Estimated by a model fitted to DFT

When a TaNi<sub>2</sub> (001) (I4/mmm)/Co<sub>2</sub>Al<sub>9</sub> (101) (P2<sub>1</sub>/c) stack is calculated with ML-estimated r²SCAN+rVV10, the work of interfacial separation is 4.17 J m⁻².